formula	space group	theory	ionization energy [eV]
(11-20)-oriented rhombohedral Al3AsSe3 surface	R3m	ML-r²SCAN+rVV10	5.88